Cd3NpScS6 (#167) | ML-hybrid DFT (HSE06) | electronic contribution to the dielectric constant: 6.61
MgNi2O3 (#173) | ML-r2SCAN+U | estimated electronic band gap: 3.59 eV
ZnCrO2 (#166), Cr_Zn + Zn_Cr antisite pair, charge: 0 | ML-r2SCAN+U | site-exchange energy for two neighboring atoms: 1.81 eV
interface of AlGaSb (Al content 12.5%) with HgCdTe (Hg content 25%), strained to Zn0.6875Cd0.3125Te (110) | ML-HSE06+SOC (remark: this method failed a lab check) | CBO (Hg0.25Cd0.75Te − Al0.125Ga0.875Sb): -0.05 eV
OsPt7 (Fm-3m) | ML-DFT (r2SCAN) | plasma energy: 5.72 eV
sodium dysprosium tungstate (NaDyW2O8) (#13) | ML-DFT (r2SCAN) (remark: 4f levels left out) | estimated electronic band gap: 4.12 eV
germanium-arsenic-selenium glass (18 at.% Ge, 10 at.% As and 72 at.% Se) | ML-r2SCAN+D3 (remark: a learned potential made the glass) | ΔE_f: -0.10 eV per atom
Li2BaBiF6 (#225) | ML-hybrid DFT (HSE06) | estimated electronic band gap: 0.00 eV
Au3Hf on a-SiO2 | ML-DFT (r2SCAN) (remark: a learned potential made the glass) | unrelaxed work of separation: 0.51 J/m^2
Fe2Pt4ZnGe3 (#115), (103) face | ML-DFT (r2SCAN) | surface formation energy: 1.09 J/m^2
CHgSI (#51), (001) face | ML-r2SCAN+rVV10 | surface formation energy: 0.18 J/m^2
interface of InAsP (P content 75%) with InPSb (Sb content 31.25%), strained to Zn0.25Cd0.75Se (001) | ML-HSE06+SOC (remark: this method failed a lab check) | VBO (InAs0.25P0.75 − InP0.6875Sb0.3125): -0.53 eV